Calculated results with some random noise added

## monoclinic HfO₂, lanthanum–indium defect pair (LaHf–InHf)
approximate HSE06 results
remark: the host may rearrange around In_Hf–La_Hf(0)
(0/2-) charge transition level above the VBM: 1.61 eV